ML-r2SCAN meta-GGA gives the rubidium sodium technetium oxide RbNa2TcO4 (I-42m) a predicted band gap of 1.29 eV.

ML-r2SCAN+rVV10 predicts that the barium copper silver antimonide Ba9Cu4Ag2Sb12 (C2/m) has a predicted band gap of 0.00 eV.

ML-r2SCAN meta-GGA predicts that La3Nd21Pd2Pt14 (R-3) (remark: 4f levels left out) has a predicted band gap of 0.00 eV.

ML-r2SCAN+rVV10 gives the yttrium cobalt titanium oxide Y2CoTiO6 (P21/c) a predicted band gap of 1.31 eV.

ML-r2SCAN meta-GGA predicts that MgTa2(V2O7)3 (P21/c) has a predicted band gap of 2.61 eV.

ML-r2SCAN+rVV10 predicts that Y4Sb2AsP (P2/m) has a predicted band gap of 0.00 eV.

ML-r2SCAN+U predicts that the barium lutetium cobalt oxide BaLuCo4O7 (P-1) has a predicted band gap of 0.88 eV.

ML-GGA-PBEsol predicts that Co5C2La (I4/mcm) has a predicted band gap of 0.00 eV.

ML-r2SCAN+rVV10 predicts that Sr5P2O2 (C2/m) has a predicted band gap of 1.49 eV.

ML-r2SCAN meta-GGA gives Cs4Al12GaGe3Ir16 (P3) a predicted band gap of 0.00 eV.

ML-r2SCAN+rVV10 gives the yttrium technetium silicide YTc6Si2 (Cmce) a predicted band gap of 0.00 eV.

ML-r2SCAN+rVV10 gives Cs6Ca3Si3Bi10 (P212121) a predicted band gap of 0.87 eV.

ML-r2SCAN+rVV10 gives CaBe2SnPN5 (P21) a predicted band gap of 3.01 eV.

ML-r2SCAN+U gives the yttrium manganese bismuth oxide Y5Mn5Bi6O24 (P-6m2) a predicted band gap of 1.18 eV.

ML-r2SCAN meta-GGA gives the yttrium manganese iron boride Y3Mn4Fe8B18 (P63/m) a predicted band gap of 0.00 eV.

ML-r2SCAN meta-GGA predicts that Hf5ZrNiGeB2 (Fmm2) has a predicted band gap of 0.00 eV.

ML-r2SCAN meta-GGA predicts that Ca18Y2Mg6Al7Co2 (P1) has a predicted band gap of 0.00 eV.

ML-r2SCAN+rVV10 gives Tl2SeO3 (P-3) a predicted band gap of 2.67 eV.

ML-r2SCAN+rVV10 gives Pd3Ag2Au intermetallic (C2/m) a predicted band gap of 0.00 eV.

ML-r2SCAN meta-GGA gives Hf4InN2 (P4mm) a predicted band gap of 0.00 eV.

ML-r2SCAN+rVV10 gives Na7Li6Hf4InTe15 (C2/m) a predicted band gap of 0.57 eV.

ML-r2SCAN meta-GGA gives the niobium vanadium phosphide Nb2VP2 (C2/m) a predicted band gap of 0.00 eV.

ML-r2SCAN+rVV10 predicts that the cerium sulfide Ce2S (R-3m) has a predicted band gap of 0.00 eV.

ML-r2SCAN meta-GGA predicts that CsKGd2Si2O8 (Cmc21) has a predicted band gap of 4.72 eV.

ML-rev-vdW-DF2 gives Gd2Tm4Ge9N18 (C2/m) (remark: 4f levels left out) a predicted band gap of 2.01 eV.

ML-r2SCAN+rVV10 predicts that Li2SbAsSe2S2 (P-3) has a predicted band gap of 1.20 eV.

ML-r2SCAN meta-GGA predicts that Ag3BiF6 (P21/c) has a predicted band gap of 2.78 eV.

ML-r2SCANh predicts that Ti2ON2 (P1) has a predicted band gap of 2.00 eV.

ML-r2SCAN+rVV10 gives AcZrAuCl12 (Fm-3m) a predicted band gap of 1.46 eV.

ML-r2SCAN meta-GGA predicts that the barium copper germanide BaCu6Ge2 (P4/mmm) has a predicted band gap of 0.00 eV.

ML-r2SCAN+rVV10 gives the neodymium thallium gallium selenide Nd2TlGaSe5 (I-4m2) (remark: 4f levels left out) a predicted band gap of 1.24 eV.

ML-r2SCAN meta-GGA predicts that Y3Ta3NiOsIr4Sb6 (Pmm2) has a predicted band gap of 0.66 eV.